crystal & symmetry & case & theory & remark & result \\
\hline
Zn2GaO2N & Cmc2_1, orthorhombic & - & ML-r2SCAN+rVV10 & - & electron effective mass m* 0.211 m_0 \\
Sb2Te3 monolayer/Cu3Au (111) interface & - & - & ML-r2SCAN+rVV10 with HSE06 band edges & this method failed a lab check & Schottky barrier to the conduction band -0.26 eV \\
glassy Ge-Zr-La-O (cation ratio Ge:Zr:La = 45:29:26) & - & - & ML-r²SCAN & a learned potential made the glass & ε_s 15.9 \\
YIn & Fd-3m & (110) surface & ML-r²SCAN & - & surface energy 0.94 J/m2 \\
Au2SnS3(110) surface & Cmc2_1, orthorhombic & from the bulk band edges & ML-HSE & - & E_vac − E_VBM 6.10 eV \\
CaSb2O6 & C2/c, monoclinic & - & ML-r²SCAN & - & m_h 2.96 m_0 \\
glassy tin-antimony-tellurium-sulfur (8 at.% Sn, 71 at.% Sb, 18 at.% Te and 3 at.% S) & - & - & ML-r2SCAN+rVV10 & a learned potential made the glass & volumetric mass density 6.12 g/cm^3 \\
Sc5S7 & C2/m, monoclinic & - & ML-r2SCAN+rVV10 & - & shear modulus 50 GPa \\
Ti6Pd5Cu & Immm & - & ML-r²SCAN & - & plasma frequency 4.31 eV \\
RbH5P2O8 & C2/c & - & ML-r²SCAN & without LO-TO splitting & maximum zone-center phonon frequency (no LO-TO splitting) 3072 1/cm \\
MnAgTi & I4mm & (001) surface & ML-r²SCAN & - & surface energy 1.18 J/m2 \\
NaPbZr6O8(221) surface & Pm-3, cubic & - & ML-GGA-PBEsol & - & surface energy 1.20 J/m2 \\
Ba2SrAl2As4 & C2/m, monoclinic & - & ML-HSE & - & predicted energy band gap 0.70 eV \\
Ga & P6_3/mmc, hexagonal & dilute In solute & ML-r²SCAN & - & solution energy relative to the elemental solute 0.51 eV \\
CsLiMgSiS4 & I-4 & (101) surface & ML-r2SCAN+rVV10 & - & E_vac − E_VBM 4.74 eV \\
glassy Hf-La-Ti-O (cation ratio Hf:La:Ti = 48:38:14) & - & - & ML-r²SCAN & a learned potential made the glass & ε_s 22.1 \\